Estimates for ideal, clean interfaces

Task: estimate the ML-predicted r2SCAN+rVV10 result for Fm-3m K2SnCl6(110) on P42/mnm Bi2MgO6(110).
Answer: ideal work of separation 0.4 J/m²

Task: estimate the ML-predicted r2SCAN+rVV10 result for a Ga (100)/TiO (20-1) stack.
Answer: ideal work of separation 1.9 J/m²

Task: estimate the ML-predicted r2SCAN+rVV10 result for a Pd3Te2 (021)/AuSn (0001) stack.
Answer: ideal work of separation 1.8 J/m²

Task: estimate the ML-predicted r2SCAN+rVV10 result for a Ti (0001)/trigonal Pr2O3 (0001) stack (remark: this method failed a lab check: work of separation).
Answer: ideal work of separation 2.4 J/m²

Task: estimate the ML-predicted r2SCAN+rVV10 result for I4/mmm NbPd3(001) on Fm-3m NiSi2(111).
Answer: ideal work of separation 3.6 J/m²

Task: estimate the ML-predicted r2SCAN+rVV10 result for an InP (100)/IrAs3 (100) stack.
Answer: ideal work of separation 1.9 J/m²

Task: estimate the ML-predicted r2SCAN+rVV10 result for a LaOCl (001)/LaCuOSe (102) stack.
Answer: ideal work of separation 0.6 J/m²

Task: estimate the ML-predicted r2SCAN+rVV10 result for a TmAu (100)/NdPt2 (110) stack.
Answer: ideal work of separation 3.5 J/m²

Task: estimate the ML-predicted r2SCAN+rVV10 result for an ErNiSb (110)/Cu2SiSe3 (010) stack.
Answer: ideal work of separation 1.5 J/m²

Task: estimate the ML-predicted r2SCAN+rVV10 result for a Cu6Sn5 (110)/ScN (100) stack (remark: this method failed a lab check: work of separation).
Answer: ideal work of separation 1.4 J/m²

Q: What does ML-predicted r2SCAN+rVV10 give for a B6O (10-11)/AgCl (100) stack?
A: The ideal work of separation is 1.6 J/m².

Q: What does ML-predicted r2SCAN+rVV10 give for a Pd7Se4 (110)/Pa (101) stack?
A: The ideal work of separation is 4.1 J/m².